Surrogate-model predictions

Calculations on Pa(110) on top of ScVO₄(101) with estimated r²SCAN+rVV10 (remark: this method failed a lab check: work of separation) yield an interfacial work of separation of 2.8 J m-2.
Calculations on NdCd(111) on top of ZrSe₃(001) with estimated r²SCAN+rVV10 (remark: this method failed a lab check: work of separation) yield an interfacial work of separation of 1.8 J m-2.
With estimated r²SCAN+rVV10, we obtain for TaO₂(100) on top of Ni₃Sn₄(001) an interfacial work of separation of 0.8 J m-2.
Calculations on ZrMo₂(110) on top of TaRu(101) with estimated r²SCAN+rVV10 yield an interfacial work of separation of 4.9 J m-2.
Calculations on Co₂Si(101) on top of MnPt(110) with estimated r²SCAN+rVV10 yield an interfacial work of separation of 4.1 J m-2.
With estimated r²SCAN+rVV10, we obtain for NiSi(001) on top of HgF₂(111) (remark: this method failed a lab check: work of separation) an interfacial work of separation of 2.8 J m-2.
With estimated r²SCAN+rVV10, we obtain for Co₂FeAl(100) on top of VP(101̄0) an interfacial work of separation of 4 J m-2.
With estimated r²SCAN+rVV10, we obtain for In(101) on O-ended PtCoO2(01−11) (delafossite structure) (remark: this method has passed no lab check, and failed one on pairs that react) an interfacial work of separation of 2.1 J m-2.
With estimated r²SCAN+rVV10, we obtain for Mg(0001) on PbO(001) (litharge structure) (remark: this method failed a lab check: a work of adhesion's change between two substrates) an interfacial work of separation of 0.3 J m-2.
With estimated r²SCAN+rVV10, we obtain for VFeSb(110) on top of KPrS₂(101̄4) an interfacial work of separation of 1 J m-2.
With estimated r²SCAN+rVV10, we obtain for Pt₃Si(111̄) on top of NaRhO₂(0001) (remark: this method failed a lab check: work of separation) an interfacial work of separation of 1.2 J m-2.
Calculations on NdPt₂(111) on top of HoTl(111) with estimated r²SCAN+rVV10 yield an interfacial work of separation of 3.5 J m-2.